crystal  symmetry  system  functional  remark  result
Ba6Ge5Hf2Si9V  P4/mbm  (101) surface plane  ML-DFT-r2SCAN  -  work function Φ 3.27 eV
LiN2O10Si3Tl  P63/mmc  -  ML-DFT-r2SCAN  without LO-TO splitting  top zone-centre optical mode 1484 cm⁻¹
bilayer InOCl  -  -  ML-r2SCAN+rVV10  this method failed a lab check  interlayer separation energy 0.211 J/m2
Cd3V in contact with amorphous SiO2  -  -  ML-DFT-r2SCAN  a learned potential made the glass  work per unit area to separate the interface without relaxation 0.14 J/m2
melt-quenched amorphous As14In10S62Si14  -  -  ML-r2SCAN with HSE06's shift  a learned potential made the glass; this method failed a lab check  predicted Tauc gap 2.37 eV
Ba4Sb5Y  I4/mmm  -  ML-r2SCAN+rVV10  -  bulk modulus K 36.2 GPa
W3Te2S4  C2/c  -  ML-r2SCAN+rVV10  -  predicted band-gap energy 0.79 eV
melt-quenched amorphous H26Ir8Si66 (2.288 g/cm3)  -  -  ML-r2SCAN+rVV10  a learned potential made the glass  Young's modulus (Y) 103 GPa
Ga0.4375In0.5625As/Ga0.0625In0.9375P heterojunction on a (001) GaAs substrate  -  -  ML-HSE06+SOC  this method failed a lab check  CBO (In0.9375Ga0.0625P relative to In0.5625Ga0.4375As) 0.26 eV
La19PSb3Te15  Amm2  -  ML-r2SCAN+rVV10  -  shear modulus G 29.1 GPa
Ti7Al4Hg2Ru4Rh6  C2/m  (131) surface  ML-DFT-r2SCAN  -  E_surf 2.03 J/m2
Au4PbS10  R3m  -  ML-DFT-r2SCAN  -  effective mass of electrons 0.50 mₑ